Surrogate-model predictions

[surrogate DFT-HSE06] diamond cubic Si [Fd-3m], interstitial Cu next to interstitial Ni: binding energy of the complex (energy cost of separating the pair) for Cu_i⁰ + Ni_i⁰ -> (Cu_i-Ni_i)⁰ = 0.18 eV
[surrogate DFT-HSE06] bixbyite In2O3, Te–Al defect pair (Te_O–Al_In): binding energy of the complex (energy cost of separating the pair) for Al_In⁰ + Te_O⁴⁺ -> (Al_In-Te_O)⁴⁺ = 1.32 eV
[ML-estimated DFT-HSE06] ZB GaAs, W–N defect pair (W_Ga–N_As): binding energy of the complex (energy cost of separating the pair) for neutral pair from neutral constituents = 0.54 eV
[ML-DFT-HSE06] θ-Al2O3 [C2/m], Nb on Al's site next to interstitial Ni: binding energy of the complex (energy cost of separating the pair) for Nb_Al⁻ + Ni_i⁰ + e⁻ -> (Nb_Al-Ni_i)²⁻ = 0.98 eV
[surrogate DFT-HSE06] zincite (ZnO), Ni–Cl defect pair (Ni_i–Cl_O): binding energy of the complex (energy cost of separating the pair) for neutral pair from neutral constituents = -0.01 eV
[ML-predicted DFT-HSE06] indium gallium zinc oxide (InGaZnO4) [P2/m], complex formed by a vanadium interstitial and Ga on the Zn site, an ordered alloy: binding energy of the complex (energy cost of separating the pair) for neutral pair from neutral constituents = 0.31 eV
[ML-predicted DFT-HSE06] tungstenite (WS2) [P63/mmc], Ge–B defect pair (Ge_W–B_W): binding energy of the complex (energy cost of separating the pair) for B_W²⁻ + Ge_W⁻ -> (B_W-Ge_W)³⁻ = -0.44 eV
[ML-predicted DFT-HSE06] zircon-type HfSiO4, La–Cu defect pair (La_Si–Cu_Si): binding energy of the complex (energy cost of separating the pair) for neutral pair from neutral constituents = 0.86 eV
[ML-predicted DFT-HSE06] zinc-blende GaP [F-43m], vacancy–Se defect pair (V_Ga–Se_P): binding energy of the complex (energy cost of separating the pair) for Se_P⁺ + V_Ga⁻ -> (Se_P-V_Ga)⁰ = 1.12 eV
[ML-predicted DFT-HSE06] 4H-SiC, N–F defect pair (N_i–F_i): binding energy of the complex (energy cost of separating the pair) for neutral pair from neutral constituents = 2.77 eV
[ML-predicted DFT-HSE06] α-quartz SiO2, P–Li defect pair (P_Si–Li_Si): binding energy of the complex (energy cost of separating the pair) for Li_Si⁺ + P_Si⁺ -> (Li_Si-P_Si)²⁺ = 0.08 eV
[ML-predicted DFT-HSE06] α-Ge, Zn–K defect pair (Zn_Ge–K_Ge): binding energy of the complex (energy cost of separating the pair) for Fermi level at the valence band maximum = 1.67 eV
[estimated DFT-HSE06] rutile GeO2 [P42/mnm], La–As defect pair (La_Ge–As_Ge): binding energy of the complex (energy cost of separating the pair) for As_Ge⁺ + La_Ge⁺ -> (As_Ge-La_Ge)²⁺ = 0.18 eV
[surrogate DFT-HSE06] beta-Si3N4 [P63/m], C–C defect pair (C_i–C_i): binding energy of the complex (energy cost of separating the pair) for C_i⁻ + C_i⁻ -> (C_i-C_i)²⁻ = 2.8 eV
[surrogate DFT-HSE06] hexagonal GaN, Na–Hf defect pair (Na_Ga–Hf_Ga): binding energy of the complex (energy cost of separating the pair) for Fermi level at the valence band maximum = 0.21 eV
[surrogate DFT-HSE06] HfO2 [Pca21], La on Hf's site next to Na on Hf's site: binding energy of the complex (energy cost of separating the pair) for neutral pair from neutral constituents = 0.85 eV
[ML-DFT-HSE06] B1 MgO, Cl–Li defect pair (Cl_i–Li_Mg): binding energy of the complex (energy cost of separating the pair) for Fermi level at the valence band maximum = 1.11 eV
[ML-DFT-HSE06] cubic Sc2O3 [Ia-3], Zr–B defect pair (Zr_Sc–B_Sc): binding energy of the complex (energy cost of separating the pair) for neutral pair from neutral constituents = 0.56 eV
[ML-estimated DFT-HSE06] zinc-blende Si0.5Ge0.5, Co–C defect pair (Co_Ge–C_Si), an ordered alloy: binding energy of the complex (energy cost of separating the pair) for Fermi level at the conduction band minimum = 0.4 eV
[ML-DFT-HSE06] wurtzite AlN, vacancy–C defect pair (V_N–C_Al): binding energy of the complex (energy cost of separating the pair) for C_Al⁻ + V_N⁻ -> (C_Al-V_N)²⁻ = 3.45 eV
[surrogate DFT-HSE06] C [Fd-3m], vacancy–B defect pair (V_C–B_C): binding energy of the complex (energy cost of separating the pair) for B_C⁻ + V_C⁰ -> (B_C-V_C)⁻ = 2.33 eV
[ML-predicted DFT-HSE06] h-BN, Na–Cr defect pair (Na_i–Cr_i): binding energy of the complex (energy cost of separating the pair) for Cr_i⁰ + Na_i⁻ -> (Cr_i-Na_i)⁻ = 1.93 eV
[ML-predicted DFT-HSE06] sinoite (Si2N2O), O–In defect pair (O_N–In_Si): binding energy of the complex (energy cost of separating the pair) for In_Si⁻ + O_N⁻ -> (In_Si-O_N)²⁻ = 0.24 eV
[surrogate DFT-HSE06] cubic Y2O3 [Ia-3], vacancy–As defect pair (V_Y–As_Y): binding energy of the complex (energy cost of separating the pair) for As_Y²⁺ + V_Y⁰ -> (As_Y-V_Y)²⁺ = 1.22 eV